Q: What does ML-r²SCAN+U give for Gd6PuO12 (space group R-3)?
A: The largest local moment is 7 μB.

Task: estimate the ML-r2SCAN result for Au3Fe2Ga3Hf2 (space group P-1).
Answer: largest local moment 2.4 μB

Q: What does ML-r²SCAN+rVV10 give for Cu5Al2GeSe7 (space group Cm)?
A: The largest local moment is 0.16 μB.

Q: What does ML-r²SCAN+U give for PaCrPbO6 (space group P312)?
A: The largest local moment is 2.4 μB.